Machine-learning estimates, not calculations

We ran estimated HSE06 on a Zr self-interstitial next to a Cl dopant on an O site (Zr_{i}–Cl_{O}) in monoclinic zirconium dioxide (P21/c, monoclinic) and found that its association energy for Cl_{O}^+1 + Zr_{i}^+4 → (Cl_{O}–Zr_{i})^+5 (positive if bound) is -0.36 eV.
When a vacancy next to Li on a lattice site (V_{Ge}–Li_{Ge}) in diamond-cubic germanium (Fd-3m, cubic) is calculated with estimated HSE06, the association energy for Li_{Ge}^-1 + V_{Ge}^0 → (Li_{Ge}–V_{Ge})^-1 (positive if bound) is 1.95 eV.